Formula  Space group  Theory  Formation energy [eV/atom]
rhombohedral Ba₂Ac₆N₇  R3̄m  ML-r²SCAN  -1.15